Estimated by a model fitted to DFT

With ML-estimated r²SCAN+rVV10, we obtain for hexagonal WN(0001) deposited on hexagonal Zr(0001) an ideal work of separation of 5.8 J m-2.

With ML-estimated r²SCAN+rVV10, we obtain for cubic CrN(100) deposited on rhombohedral CuRhO2(01-12) an ideal work of separation of 2.8 J m-2.

With ML-estimated r²SCAN+rVV10, we obtain for R3m NiS(11-20) on I4/mmm Y2BiO2(001) an ideal work of separation of 2.8 J m-2.

Calculations on β-Co(110) deposited on MgCu2-type ScNi2(100) with ML-estimated r²SCAN+rVV10 yield an ideal work of separation of 4.2 J m-2.

Calculations on B2 LiTl(110) deposited on D8m W5Si3(110) with ML-estimated r²SCAN+rVV10 yield an ideal work of separation of 2.2 J m-2.

With ML-estimated r²SCAN+rVV10, we obtain for I4/mmm NbGa3(001) on Immm K2PtS2(011) (remark: this method failed a lab check: work of separation) an ideal work of separation of 0.6 J m-2.

Calculations on hexagonal TiSe(10-10) deposited on orthorhombic SrSn(010) with ML-estimated r²SCAN+rVV10 yield an ideal work of separation of 0.6 J m-2.

With ML-estimated r²SCAN+rVV10, we obtain for face-centered cubic Al(111) deposited on orthorhombic PdSe2(001) (remark: this method failed a lab check: work of separation) an ideal work of separation of 0.9 J m-2.

Calculations on P63/mmc Ru2B3(10-10) on P4/mbm Mo3B2(110) with ML-estimated r²SCAN+rVV10 yield an ideal work of separation of 5.6 J m-2.

Calculations on P-6m2 WC(10-10) on P6/mmm NbAu2(11-20) with ML-estimated r²SCAN+rVV10 yield an ideal work of separation of 4 J m-2.

Calculations on F-43m ErNiSb(110) on R-3m B6P(10-11) with ML-estimated r²SCAN+rVV10 yield an ideal work of separation of 3 J m-2.

Calculations on tetragonal TaRu(101) deposited on cubic ScPtSb(110) with ML-estimated r²SCAN+rVV10 (remark: this method failed a lab check: work of separation) yield an ideal work of separation of 3.2 J m-2.

With ML-estimated r²SCAN+rVV10, we obtain for hexagonal Ru(0001) deposited on tetragonal FePd(101) an ideal work of separation of 4.7 J m-2.

With ML-estimated r²SCAN+rVV10, we obtain for P-3m1 HfTe2(0001) on R-3m CsICl2(10-11) (remark: this method failed a lab check: work of separation) an ideal work of separation of 0.2 J m-2.

Calculations on trigonal Ni2In3(10-10) deposited on hexagonal Nb2GaC(0001) with ML-estimated r²SCAN+rVV10 yield an ideal work of separation of 3.8 J m-2.

With ML-estimated r²SCAN+rVV10, we obtain for antifluorite Ir2P(111) deposited on orthorhombic TiGe2(111) an ideal work of separation of 3 J m-2.